Approximate values from a learned model for possibly hypothetical materials (not simulated directly)

Formula & Method & Remark & Schottky barrier Φ$_n$ [eV] \\
\hline
ZrAl3 on AlN(000-1) & ML-r²SCAN with HSE06 band edges & this method failed a lab check & 2.03 \\
Pt$_3$Sn on a 6H-SiC(0001) substrate & ML-r²SCAN with HSE06 band edges & this method failed a lab check & 1.56 \\
V$_5$Si$_3$ on a CdZnTe$_2$(001) substrate & ML-r²SCAN with HSE06 band edges & this method failed a lab check & 0.78 \\
Nb$_3$Sn on an AlN(000-1) substrate & ML-r²SCAN with HSE06 band edges & this method failed a lab check & 2.02 \\
VH$_2$ on an AlGaN$_2$(0001) substrate & ML-r²SCAN with HSE06 band edges & this method failed a lab check & 1.52 \\
V$_3$Pt on a H-terminated diamond(110) substrate & ML-r²SCAN with HSE06 band edges & this method failed a lab check & 4.77 \\
Au5Sn on H-terminated diamond(001) & ML-r²SCAN with HSE06 band edges & this method failed a lab check & 4.91 \\
Y5Sn3 on CdTe(001) & ML-r²SCAN with HSE06 band edges & this method failed a lab check & 0.04 \\
V$_2$C on an O-terminated diamond(001) substrate & ML-r²SCAN with HSE06 band edges & this method failed a lab check & 3.28 \\
BeCu on InGaP2(001) & ML-r²SCAN with HSE06 band edges & this method failed a lab check & 0.82 \\
ZrRh$_3$ on a Si(111) substrate & ML-r²SCAN with HSE06 band edges & this method failed a lab check & 0.58 \\
Mo on an O-terminated diamond(111) substrate & ML-r²SCAN with HSE06 band edges & this method failed a lab check & 3.30 \\